# Surrogate-model predictions (not simulated directly)

Calculations on a dilute Ag impurity in Li (space group Fm-3m) with ML-r2SCAN meta-GGA yield a heat of solution from its element of -0.33 eV.
With ML-HSE06 hybrid DFT, we obtain for the Ba3Cr2O8 (210) surface (space group C2) (from the bulk band edges) an ionization potential of 5.33 eV.
With ML-HSE06 hybrid DFT, we obtain for the KNd(SO4)2 (110) surface (space group P-1) (from the bulk band edges) (remark: 4f levels left out) an ionization potential of 8.26 eV.
With ML-r²SCAN+rVV10 with HSE06 band edges, we obtain for Na_Lu in SrLu2O4 (space group C2/m) (in the growth limit that most favours this defect) (remark: further charges may be stable) a formation energy with Fermi level in mid gap of -0.23 eV.